Properties predicted by machine learning for possibly hypothetical materials (not calculations).

| Crystal | Symmetry | Theory | Bulk modulus [GPa] |
|---|---|---|---|
| Sr6Ga2Ni4GeC3 | P6_3/mmc, hexagonal | ML-r2SCAN meta-GGA | 58 |
| IrPd2Ru3 | P4/mmm, tetragonal | ML-r2SCAN meta-GGA | 277 |